Output of a DFT surrogate for possibly hypothetical materials.

formula; symmetry; method; electronic band gap at the r2SCAN+SOC level [eV]
AgSi2SbSe6; #15; ML-r2SCAN+SOC; 1.27